According to ML-r²SCAN, an amorphous SiO2/HfO2 stack with an oxide layer whose cations are 75% ytterbium and 25% scandium (remark: a learned potential made the glass; this method failed a lab check; the HfO2 is largely crystalline) has a Vth change of -0.225 V.
According to ML-r²SCAN, amorphous SiO2/HfO2 with an oxide layer of 50% La and 50% Sr (remark: a learned potential made the glass; this method failed a lab check; the HfO2 is largely crystalline) has a Vth change of -0.957 V.
At the ML-r²SCAN level, an amorphous SiO2/HfO2 stack with an oxide layer whose cations are 75% titanium and 25% dysprosium (remark: a learned potential made the glass; this method failed a lab check; the HfO2 is largely crystalline) shows a Vth change of -0.125 V.
According to ML-r²SCAN, an amorphous SiO2/HfO2 stack with an oxide layer whose cations are 75% tin and 25% cesium (remark: a learned potential made the glass; this method failed a lab check; the HfO2 is largely crystalline) has a Vth change of -0.562 V.
At the ML-r²SCAN level, an amorphous SiO2/HfO2 stack with an oxide layer whose cations are 75% gallium and 25% ytterbium (remark: a learned potential made the glass; this method failed a lab check; the HfO2 is largely crystalline) shows a Vth change of 0.040 V.
At the ML-r²SCAN level, an amorphous SiO2/HfO2 stack with an oxide layer whose cations are 75% holmium and 25% magnesium (remark: a learned potential made the glass; this method failed a lab check; the HfO2 is largely crystalline) shows a Vth change of -0.348 V.
At the ML-r²SCAN level, the amorphous SiO2/HfO2 interface with 10.9×10¹⁴ cations per cm² (50% Dy, 50% Tm) added as an oxide layer (remark: a learned potential made the glass; this method failed a lab check; the HfO2 is largely crystalline) shows a Vth change of -0.316 V.
According to ML-r²SCAN, an amorphous SiO2/HfO2 stack with an oxide layer whose cations are 75% gallium and 25% uranium (remark: a learned potential made the glass; this method failed a lab check; the HfO2 is largely crystalline) has a Vth change of 0.070 V.
According to ML-r²SCAN, an amorphous SiO2/HfO2 stack with an oxide layer whose cations are 50% germanium and 50% molybdenum (remark: a learned potential made the glass; this method failed a lab check; the HfO2 is largely crystalline) has a Vth change of -0.189 V.
At the ML-r²SCAN level, an amorphous SiO2/HfO2 stack with an oxide layer whose cations are 75% calcium and 25% titanium (remark: a learned potential made the glass; this method failed a lab check; the HfO2 is largely crystalline) shows a Vth change of -0.660 V.
At the ML-r²SCAN level, amorphous SiO2/HfO2 with an oxide layer of 50% Mo and 50% V (remark: a learned potential made the glass; this method failed a lab check; the HfO2 is largely crystalline) shows a Vth change of -0.246 V.
According to ML-r²SCAN, an amorphous SiO2/HfO2 stack with an oxide layer whose cations are 75% boron and 25% silver (remark: a learned potential made the glass; this method failed a lab check; the HfO2 is largely crystalline) has a Vth change of -0.624 V.
According to ML-r²SCAN, an amorphous SiO2/HfO2 stack with an oxide layer whose cations are 75% yttrium and 25% aluminum (remark: a learned potential made the glass; this method failed a lab check; the HfO2 is largely crystalline) has a Vth change of -0.288 V.
At the ML-r²SCAN level, an amorphous SiO2/HfO2 stack with an oxide layer whose cations are 75% polonium and 25% boron (remark: a learned potential made the glass; this method failed a lab check; the HfO2 is largely crystalline) shows a Vth change of -0.895 V.
According to ML-r²SCAN, an amorphous SiO2/HfO2 stack with an oxide layer whose cations are 75% cesium and 25% barium (remark: a learned potential made the glass; this method failed a lab check; the HfO2 is largely crystalline) has a Vth change of -2.076 V.
At the ML-r²SCAN level, the amorphous SiO2/HfO2 interface with 10.9×10¹⁴ strontium atoms per cm² added as an oxide layer (remark: a learned potential made the glass; this method failed a lab check; the HfO2 is largely crystalline) shows a Vth change of -1.148 V.
According to ML-r²SCAN, an amorphous SiO2/HfO2 stack with an oxide layer whose cations are 50% gadolinium and 50% tin (remark: a learned potential made the glass; this method failed a lab check; the HfO2 is largely crystalline) has a Vth change of -0.231 V.
According to ML-r²SCAN, the amorphous SiO2/HfO2 interface with 3.6×10¹⁴ cations per cm² (50% Ag, 50% Mg) added as an oxide layer (remark: a learned potential made the glass; this method failed a lab check; the HfO2 is largely crystalline) has a Vth change of -0.789 V.
According to ML-r²SCAN, amorphous SiO2/HfO2 with an oxide layer of 50% Dy and 50% Ca (remark: a learned potential made the glass; this method failed a lab check; the HfO2 is largely crystalline) has a Vth change of -0.668 V.
According to ML-r²SCAN, the amorphous SiO2/HfO2 interface with 3.6×10¹⁴ cations per cm² (50% Ce, 50% Pa) added as an oxide layer (remark: a learned potential made the glass; this method failed a lab check; the HfO2 is largely crystalline) has a Vth change of -0.417 V.
According to ML-r²SCAN, the amorphous SiO2/HfO2 interface with 10.9×10¹⁴ cations per cm² (50% Ge, 50% Na) added as an oxide layer (remark: a learned potential made the glass; this method failed a lab check; the HfO2 is largely crystalline) has a Vth change of -0.867 V.
At the ML-r²SCAN level, amorphous SiO2/HfO2 with an oxide layer of 75% Y and 25% U (remark: a learned potential made the glass; this method failed a lab check; the HfO2 is largely crystalline) shows a Vth change of -0.282 V.
According to ML-r²SCAN, an amorphous SiO2/HfO2 stack with an oxide layer whose cations are 50% lanthanum and 50% lithium (remark: a learned potential made the glass; this method failed a lab check; the HfO2 is largely crystalline) has a Vth change of -0.793 V.
At the ML-r²SCAN level, amorphous SiO2/HfO2 with an oxide layer of 50% B and 50% V (remark: a learned potential made the glass; this method failed a lab check; the HfO2 is largely crystalline) shows a Vth change of -0.195 V.